Surrogate-model predictions

## rutile IrO$_{2}$(100) on top of hexagonal GaS(0001)
ML-predicted r²SCAN+rVV10 results
remark: this method failed a lab check: work of separation
interfacial work of separation: 0.38 J/m2